Estimates for ideal, clean interfaces

interface between Cu3Au(111) and rhenium trioxide-structured ReO3(110); ML-r2SCAN+rVV10 (remark: this method has passed no lab check, and failed one on pairs that react); work of separation: 0.84 J/m²
Ccce AuSn4(010) on Pm-3m YZn(100); ML-r2SCAN+rVV10; work of separation: 2.45 J/m²